# Surrogate-model predictions for known or invented materials

formula & symmetry & case & method & remark & result \\
\hline
junction between β-AlIn$_{x}$Ga$_{1-x}$O$_{3}$ (x = 0.25) and β-Al$_{1.25}$In$_{0.25}$Ga$_{0.5}$O$_{3}$, coherently strained to (010)-oriented β-Al$_{1.25}$Ga$_{0.75}$O$_{3}$ & - & - & an ML model of a dielectric-dependent hybrid+SOC & this method failed a lab check & hole barrier from the first layer into the second 0.08 eV \\
YCu$_{2}$/Ge (110) metal-semiconductor junction & - & - & ML-DFT (r2SCAN) & - & interface energy -0.76 J/m² \\
CsK$_{2}$Au$_{3}$As$_{2}$ & R$\bar{3}$m & - & ML-r2SCAN+rVV10 & - & bulk modulus 27.8 GPa \\
bcc W (110)/orthorhombic Sb$_{2}$Se$_{3}$ (100) & - & - & ML-r2SCAN+rVV10 with HSE06 band edges & this method failed a lab check & electron barrier 0.78 eV \\
SrHf$_{4}$(PO$_{4}$)$_{6}$ (112) & I4/mmm & from the bulk band edges & ML-hybrid DFT (HSE06) & - & ionization potential 8.49 eV \\
CoAg$_{5}$Si & P4/mmm & - & ML-DFT (r2SCAN) & - & plasma frequency 4.26 eV \\
ordered Ga$_{0.75}$Al$_{0.25}$As (110) & P$\bar{4}$3m & from the bulk band edges & ML-DFT (r2SCAN) & - & ionization potential 5.27 eV \\
amorphous Sc0.8Ga0.2O1.5 on Si & - & - & ML-r2SCAN with hybrid band edges & a learned potential made the glass; this method failed a lab check & electron barrier 1.40 eV \\
Sc$_{2}$CuIn$_{8}$ & P4/mmm & migration of the indium interstitial, path: the easiest & ML-r2SCAN on a learned potential's paths & - & migration barrier 0.35 eV \\
amorphous Zr$_{57}$Sb$_{27}$S$_{16}$ & - & - & ML-r2SCAN+rVV10 & a learned potential made the glass & formation energy -0.88 eV/atom \\
Pa2FeB10 & P4/mmm & - & ML-DFT (r2SCAN) & - & formation energy -0.55 eV per atom \\
film of monoclinic HfS$_{3}$ (001) on trigonal Ho$_{2}$O$_{2}$Se (01$\bar{1}$1) & - & - & ML-r2SCAN+rVV10 & this method failed a lab check & work of separation 0.41 J/m² \\